To the reader: each result here is what a machine-learned model estimates the named functional would give, not a calculation or measurement. Some random noise has been added.

The surrogate HSE06 hybrid DFT value of the binding energy (energy released when two neutral defects form a neutral pair) for the Sb_S substitutional defect in the first coordination shell of an adsorbed H atom in monolayer MoS$_2$ is 2.0 eV.
For the vacancy–rhenium complex (V_Ca–Re_Ca) in cubic CaF₂, the pairing energy for neutral defects (positive = bound) at the surrogate HSE06 hybrid DFT level of theory is 7.44 eV.
Applied to a H substitutional on Te next to a vanadium substitutional on Zn in zinc telluride (ZnTe) (F-43m), surrogate HSE06 hybrid DFT gives the E_b (neutral pair from neutral constituents, isolated defects minus complex) as 1.2 eV.
Within the surrogate HSE06 hybrid DFT approximation, the pairing energy (positive if bound) for neutral pair from neutral constituents for Ag_Ga–Ru_i in gallium nitride takes the value 4.6 eV.
The entry for Sn(100) bonded to Al$_2$O$_3$(100) (β-gallia structure) with Ti at a dose of 8.2e14 cm^-2 in between (remark: this method failed a lab check: a work of adhesion's change between two substrates) records the surrogate r2SCAN+rVV10 work of separation (relaxed separated slabs minus the joined interface, per unit area, with the impurity on its preferred side) as about 0.62 J/m².
For a system consisting of an extra Mo atom on the monolayer and the Pt adatom on neighbouring sites in monolayer MoS$_2$, the surrogate HSE06 hybrid DFT pair binding strength (energy by which the neutral pair lies below its separate neutral constituents) is 2.8 eV.
For a cobalt substitutional on boron neighboring the chlorine interstitial in zinc blende BAs, the surrogate HSE06 hybrid DFT complex binding energy (neutral pair from neutral constituents, energy released on pairing) is 2.25 eV.
Note that the surrogate HSE06 hybrid DFT binding energy (positive if they attract) (between neutral defects) for H incorporated on the O sublattice next to a Co interstitial in cuprite (Cu₂O) is about 1.2 eV.
The value we adopt for the surrogate HSE06 hybrid DFT interstitial trapping energy of a dopant-vacancy complex of composition Be4V in Si with Sc at an interstitial site attached (remark: all defects neutral) is 2.77 eV.
The relaxed work of separation (impurity left on the energetically preferred surface) for an interface holding O at a dose of 6.0e14 cm^-2 between Bi(0001) and NbO(110) (niobium monoxide type) (remark: not checked against measurements), according to surrogate r2SCAN meta-GGA, is 0.35 J/m².
The entry for one Ag atom in an interstitial position trapped by the vacancy-dopant cluster Be4V in diamond cubic Si (Fd-3m) records the surrogate HSE06 hybrid DFT interstitial detachment energy (cost of moving the added interstitial far from the cluster, all species neutral) as 3.5 eV.
